* Al4IrSnBi2 in No. 187: ML-r²SCAN bulk modulus under hydrostatic loading 72 GPa
* Ta5In in No. 65: ML-r²SCAN elastic tensor component C13 152 GPa
* CsNaTe4 in No. 130: ML-r2SCAN+rVV10 shifted to the HSE06 gap refractive index along the c axis at 589 nm 3.43
* Nb2Co2Pd in No. 127: ML-r²SCAN ρλ figure of merit along the worst transport axis 24.8 ×10⁻¹⁶ Ω m²
* AgAs(SeO4)2 in No. 2: ML-r2SCAN shifted to the HSE06 gap Δn at 589 nm 0.144
* Na3Ga3As4 in No. 52: ML-r2SCAN+rVV10 shifted to the HSE06 gap refractive index along the c axis at 589 nm 3.70
* amorphous nickel-aluminum (57 at.% Ni and 43 at.% Al, ρ = 2.310 g/cm³): ML-r2SCAN+rVV10 (remark: a learned potential made the glass) average nearest-neighbor bond length 2.298 Å
* Eu2GdTaO6 in No. 14: ML-r2SCAN shifted to the HSE06 gap static electronic birefringence 0.049
* Ba6Mg6ZrS14 in No. 140: ML-r2SCAN + spin-orbit coupling conduction-band spin-splitting constant α 0.0000 eV Å
* AuSbSe in No. 8: ML-r2SCAN+rVV10 resistivity scaling figure of merit ρλ for the best axis 20.3 ×10⁻¹⁶ Ω m²
* LiSnP in No. 186: ML-r2SCAN and r2SCAN+rVV10 αe 12.1 Å³ per formula unit
* CdZnS2 in P-4m2, (112) surface: ML-r²SCAN isotropic part of the surface stress tensor (positive for tension) 0.17 N/m
* Ba2Sr(O2)3 in No. 12: ML-r²SCAN ε0 − ε∞ 12.8
* Ta6Re2Ge6Mo10Ru9 in No. 129: ML-r²SCAN P(EF) 9 %
* Fm-3m strontium fluoride (110)/R-3 ZnPtF6(01-12) stack: ML-r2SCAN+rVV10 with HSE06 band edges CBM of SrF2 relative to ZnPtF6 5.05 eV
* Mn4Cr2Sn2Ge3 in Ibam: ML-r²SCAN cell volume per atom 17.2 Å3/atom
* Rb6Ta13GeN25 in P4132, at 300 K: ML-r²SCAN median mean free path Λ of thermal energy carriers 19.3 nm
* NaF2 in No. 71: ML-r2SCAN + spin-orbit coupling r2SCAN Eg w/ SOC 2.24 eV
* yttrium indium oxide in No. 40: ML-r2SCAN+rVV10 density of states effective mass for electrons 0.40 m0
* NiPt2 in No. 74: ML-r²SCAN √⟨v_F²⟩ 4.53 ×10⁵ m/s
* Ni4Os3 in No. 139: ML-r²SCAN μ_0M_s 0.030 T
* Ca2Cu3LiIn4 in P-4m2: ML-r²SCAN imaginary part of the interband dielectric function at 0.5 eV 65
* Cs3Ga6H12Se4Br in No. 1: ML-r²SCAN transverse contraction ratio 0.263
* non-crystalline Y-Zr-Al-Hf-O (cation ratio Y:Zr:Al:Hf = 53:22:17:8): ML-r2SCAN+rVV10 (remark: a learned potential made the glass) mean cationic coordination number ⟨CN⟩ 6.09
* FeTh2S5 in No. 15: ML-r²SCAN vib. free energy (298 K) -17 meV/atom
* Mg3Cu2Zn2As4 in P-3m1: ML-r²SCAN transverse contraction ratio 0.317
* Cs2Rb9NiSb2P3Au3 in R-3m: ML-r2SCAN+rVV10 c-axis electron effective mass 0.83 m0
* CsLiO2 in No. 12: ML-r2SCANh D_calc 4.16 g/cm³
* Ta3Cr8In in P3m1: ML-r²SCAN imaginary part of the interband dielectric function at 1.25 eV 45.1
* Ca2CrVO6 in Fm-3m, at 300 K: ML-r2SCAN+U κ_lat 6.6 W m⁻¹ K⁻¹
* Mn18Zn7Fe21Pt5 in No. 123: ML-r²SCAN total magnetic moment per atom 0.869 μB per atom
* MgZnCaF6 in No. 163: ML-HSE below-bandgap Fresnel reflectance 0.0307